# Machine-learning estimates (not calculations)

| Formula | Space group | System | Functional | Remark | Ionization potential [eV] |
|---|---|---|---|---|---|
| rhodium(III) oxide | R-3c | (01-12) face | ML-r2SCAN | - | 5.05 |
| BeGa2C2 | R3m | (13-41) face | ML-r2SCAN | - | 4.40 |
| lead(II) oxide | Pcca | (010) face | ML-r²SCAN+rVV10 | - | 4.95 |
| LiBaPO4 | P63 | (10-10) surface | ML-r2SCAN | - | 5.21 |
| ZnTeS3 | Pnma | (103) face | ML-r2SCAN | - | 5.77 |
| Be4TeSe3 | P3m1 | (10-10) face | ML-r²SCAN+rVV10 | - | 5.55 |
| rubidium hexafluorohafnate | P-3m1 | (0001) face | ML-r2SCAN | - | 8.39 |
| Na2PaBr6 | P42/mnm | (001) face | ML-r²SCAN+rVV10 | - | 4.64 |
| niobium oxytriiodide | Cm | (021) face | ML-r²SCAN+rVV10 | - | 6.08 |
| CsDySe2 | R-3m | (01-12) face | ML-r2SCAN | 4f levels left out | 4.50 |
| Ca3Mn5Cu2Te4Se6 | P-1 | (010) face | ML-r²SCAN+rVV10 | - | 4.89 |
| SrHf2Zr2N6 | P42/m | (120) surface | ML-r2SCAN | - | 3.74 |
| strontium selenate | I41/amd | (211) face | ML-r2SCAN | - | 7.49 |
| Ca3VAt2N4 | C2/c | (010) surface | ML-r2SCAN | - | 3.93 |
| ZnHg2Te3 | Cmc21 | (100) face | ML-r2SCAN | - | 5.27 |
| CoY2O4 | P42/mbc | (110) surface | ML-r2SCAN | - | 3.82 |